Estimated by a model fitted to DFT

Calculations on rhenium at a tin site next to a vacant tin site in litharge-type SnO with ML-predicted HSE06 yield a binding energy (positive if they attract) (Fermi level at the valence band's top) of 1.72 eV.